A (001)-oriented surface of GeMoO4 [#12] was studied in ML-DFT (r2SCAN), where its surface energy per unit area equals 1.14 J/m2.
Within ML-DFT (r2SCAN), the (210) surface of Ti6AuPb [Pm-3] is found to have a work function of 3.88 eV.
Within ML-DFT (r2SCAN), Na3CuAg2Se6 [#165] is found to have a B0 of 41.0 GPa.
Within ML-hybrid DFT (HSE06), Ba3Mg6CdSe10 [#43] is found to have a predicted band gap of 3.18 eV.
A (001)-oriented surface of BiGaSn2O8 [#71] was studied in ML-r2SCAN+rVV10, where its VBM depth below vacuum equals 7.56 eV.
Within ML-HSE06 + spin-orbit coupling, the interface of GaAs1−xSbx (x = 0.8125) with In0.5Al0.0625Ga0.4375As (substrate: InP(001)) (remark: this method failed a lab check) is found to have a valence band discontinuity ΔEv (positive if higher in GaAs0.1875Sb0.8125) of 0.71 eV.
a-Ga0.57Mg0.43O1.191N0.063 was studied in ML-r2SCAN+rVV10 (remark: a learned potential made the glass), where its E-modulus equals 118 GPa.
α-CaF2(110) on top of hexagonal MoTe2(0001), coincidence cell 2 was studied in ML-r2SCAN+rVV10 with HSE06 band edges, where its valence band discontinuity ΔEv (positive if higher in CaF2) equals -3.90 eV.